Surrogate-model predictions

molybdenite (MoS2) [P63/mmc], nearest-neighbor pair of W at a Mo site and Nb replacing a Mo atom by ML-predicted HSE06 → charge-neutral pair binding energy -0.13 eV
tetragonal SrTiO3, Ag occupying one Ti site directly beside Ga occupying one O site by ML-estimated HSE06 → energy gain upon Ag_Ti(-3) + Ga_O(0) → Ag_Ti–Ga_O(-3) 0.59 eV
monoclinic ZrO2 [P21/c], C at a site normally held by Zr and a single Ta atom replacing Zr on neighbouring sites by ML-estimated HSE06 → binding energy (positive if they attract) (between neutral defects) 0.78 eV
beta-Ga2O3, empty O lattice site next to K on the Ga sublattice by estimated HSE06 → association energy for K_Ga(-2) + v_O(+2) → K_Ga–v_O(0) 3.11 eV
cassiterite (SnO2), 1NN complex of one Hf atom in place of a host Sn atom with F occupying one O site by ML-predicted HSE06 → pair binding energy at total charge +1 0.15 eV
silicon, O substituting for Si with W at a site normally held by Si as its nearest neighbour by estimated HSE06 → charge-neutral pair binding energy 2.21 eV
crystalline InGaZnO4, with Ga and Zn ordered in rows, single B atom replacing In in the first coordination shell of the Li_Ga substitutional defect by ML-estimated HSE06 → binding energy at E_F = the conduction band's bottom 0.27 eV
rock-salt MgO, C at an O site paired with Sc at a Mg site by ML-predicted HSE06 → neutral complex dissociation energy 3.79 eV